Surrogate-model predictions

According to ML-predicted r²SCAN+rVV10, NaCl (100) covered by YNi$_2$ (100) (remark: this method failed a lab check: work of separation) has an ideal work of separation of 0.44 J/m².
According to ML-predicted r²SCAN+rVV10, RbNdS$_2$ (0001) covered by Nb$_2$Se (001) (remark: this method failed a lab check: work of separation) has an ideal work of separation of 0.27 J/m².
According to ML-predicted r²SCAN+rVV10, Cu$_3$Al (021) covered by Zr$_3$Te (110) has an ideal work of separation of 3.28 J/m².
According to ML-predicted r²SCAN+rVV10, CuCl (100) covered by Li$_3$As (0001) has an ideal work of separation of 1.02 J/m².
According to ML-predicted r²SCAN+rVV10, YB$_{12}$ (100) covered by MoSi$_2$ (110) has an ideal work of separation of 3.17 J/m².
According to ML-predicted r²SCAN+rVV10, α-W (110) covered by HfGe$_2$ (021) has an ideal work of separation of 3.85 J/m².
According to ML-predicted r²SCAN+rVV10, PdAs$_2$ (111) covered by YZn (111) has an ideal work of separation of 3.74 J/m².
At the ML-predicted r²SCAN+rVV10 level, TiSi$_2$ (010) [Fddd] covered by Ta$_2$GaC (0001) shows an ideal work of separation of 4.12 J/m².